Machine-learning estimates, not calculations

[ML-estimated HSE06] ferroelectric orthorhombic HfO2, Ti substituting for Hf and one Be atom in place of a host Hf atom on neighbouring sites (remark: shallow levels aren't counted): position of the +1/0 level above the VBM = 0.85 eV
[estimated HSE06] zinc-blende AlAs, one Mn atom in place of a host Al atom with the In_Al substitutional defect as its nearest neighbour (remark: shallow levels aren't counted): transition level above valence band (+1/0) = 0.26 eV